Crystal, Space group, Case, Theory, Surface energy [J/m²]
LiReO₄, #35, (110) facet, ML-r2SCAN+rVV10, 0.27
Fe₈OsBe₆Si₉, #65, (201) facet, ML-r2SCAN, 2.05